Estimated by a model fitted to DFT

Q: What does ML-predicted HSE06 give for migration of the Fe interstitial in rutile tin dioxide (q=+3)?
A: The migration barrier is 0.5 eV.